Rough figures, taken from calculations and perturbed at random

Vacancy-assisted diffusion of substitutional sulfur on oxygen sites in corundum alumina (q=+2) was studied in approximate DFT (r2SCAN), where its 3D migration energy barrier Em equals 2.38 eV.

Within approximate hybrid DFT (HSE06), migration of the gallium interstitial in hexagonal boron nitride (q=+1) is found to have a migration energy barrier Em parallel to the (0 0 1) plane of 0.28 eV.

Within approximate DFT (r2SCAN), Zn migration by the vacancy mechanism in ZrN (space group Fm-3m) (rock-salt, on Zr's site, paired with a vacancy of Zr) (remark: The lowest form has the vacancy as far from the guest as the definition allows, so they may repel, and be kept together only by the definition) is found to have a 3D migration energy barrier Em of 3.75 eV.

Within approximate DFT (r2SCAN), migration of the sulfur interstitial in rhombohedral lithium tantalate (q=-2) (remark: In r2SCAN a form with the displaced host atom further from the guest, or the host further rearranged, lies up to 0.3 eV below the lowest compact form; The lowest form's or the saddle's largest moves, in the smaller cell and then in HSE06, add up to over 0.8 Å, so HSE06's value is less sure) is found to have a migration barrier height along [1 -1 -1] of 0.96 eV.

Within approximate DFT (r2SCAN), migration of the nitrogen interstitial in bulk 2H-molybdenum disulfide (q=0, unpaired electrons: 1) is found to have a migration energy barrier Em parallel to the (0 0 1) plane of 2.18 eV.

Migration of the copper interstitial in garnet YAG (q=+1) was studied in approximate DFT (r2SCAN), where its 3D migration energy barrier Em equals 0.46 eV.

Within approximate DFT (r2SCAN), H migration by the interstitial mechanism in BAs (space group F-43m) (zinc-blende, charge -1) is found to have a 3D migration energy barrier Em of 1.3 eV.

Migration of the copper interstitial in zinc-blende gallium phosphide (q=+1) was studied in approximate DFT (r2SCAN), where its 3D migration energy barrier Em equals 0.5 eV.

Within approximate DFT (r2SCAN), vacancy-assisted diffusion of substitutional boron on silicon sites in diamond-cubic silicon (q=-1, unpaired electrons: 2) is found to have a 3D migration energy barrier Em of 2.06 eV.

Migration of the antimony interstitial in ordered zinc-blende Si0.5Ge0.5 (q=-1) was studied in approximate hybrid DFT (HSE06), where its migration energy barrier Em parallel to the (1 -1 -1) plane equals 1.14 eV.

Within approximate hybrid DFT (HSE06), migration of the boron interstitial in rutile germanium dioxide (q=+3) is found to have a migration barrier height along [0 0 1] of 1.14 eV.

Within approximate hybrid DFT (HSE06), Se migration by the vacancy mechanism in SiC (space group F-43m) (3C, on Si's site, paired with a vacancy of Si, charge 0, unpaired electrons: 2) (remark: In r2SCAN the search met a form with two or more host atoms on other elements' sites, 1.6 eV under the path's top) is found to have a 3D migration energy barrier Em of 5.18 eV.

Cu migration by the vacancy mechanism in NiSi (space group Pnma) (orthorhombic, on Ni's site, paired with a vacancy of Ni) was studied in approximate DFT (r2SCAN), where its migration barrier height along [0 1 0] equals 2.29 eV.

Within approximate DFT (r2SCAN), migration of the magnesium interstitial in zinc-blende indium phosphide (q=+2) is found to have a 3D migration energy barrier Em of 1.11 eV.

Migration of the lithium interstitial in orthorhombic yttrium fluoride (q=+1) was studied in approximate hybrid DFT (HSE06), where its migration barrier height along [0 1 0] equals 1.12 eV.

Within approximate DFT (r2SCAN), migration of the titanium interstitial in monoclinic zirconia (q=+2) (remark: If the spin changes on the way, to 2 unpaired electrons, the barrier in HSE06 could be as low as 2.35 eV) is found to have a migration barrier height along [1 0 1] of 2.72 eV.

Vacancy-assisted diffusion of substitutional vanadium on aluminum sites in fcc aluminum was studied in approximate DFT (r2SCAN), where its 3D migration energy barrier Em equals 1.43 eV.

Migration of the aluminum interstitial in β-silicon nitride (q=+3) was studied in approximate DFT (r2SCAN), where its migration barrier height along [0 0 1] equals 0.16 eV.

Within approximate DFT (r2SCAN), migration of the calcium interstitial in diamond-cubic carbon (q=+2, unpaired electrons: 2) (remark: In r2SCAN a form with the displaced host atom further from the guest, or the host further rearranged, lies up to 0.6 eV below the lowest compact form; If the spin changes on the way, to 0 unpaired electrons, the barrier in r2SCAN could be as low as 2.29 eV, or lower if opposite spins part; If the spin changes on the way, to 0 unpaired electrons, the barrier in HSE06 could be as low as 2.50 eV, or lower if opposite spins part) is found to have a 3D migration energy barrier Em of 2.46 eV.

Migration of the phosphorus interstitial in rhombohedral lanthanum aluminate (q=+5) was studied in approximate DFT (r2SCAN) (remark: r2SCAN's barrier changed by +0.54 eV from the smaller supercell to the larger, so it may not be converged in the cell's size), where its 3D migration energy barrier Em equals 2.1 eV.

Within approximate hybrid DFT (HSE06), migration of the carbon interstitial in ordered zinc-blende In0.5Ga0.5As (q=+2) is found to have a migration energy barrier Em parallel to the (0 0 1) plane of 1.04 eV.

Vacancy-assisted diffusion of substitutional zirconium on scandium sites in bixbyite scandium oxide (q=-2) was studied in approximate DFT (r2SCAN), where its 3D migration energy barrier Em equals 2.71 eV.

Vacancy-assisted diffusion of substitutional phosphorus on arsenic sites in zinc-blende gallium arsenide (q=-1) was studied in approximate hybrid DFT (HSE06), where its 3D migration energy barrier Em equals 2.58 eV.

Within approximate DFT (r2SCAN), vacancy-assisted diffusion of substitutional copper on magnesium sites in rock-salt magnesium oxide (q=-2, unpaired electrons: 1) (remark: The lowest form has the vacancy as far from the guest as the definition allows, so they may repel, and be kept together only by the definition) is found to have a 3D migration energy barrier Em of 2.39 eV.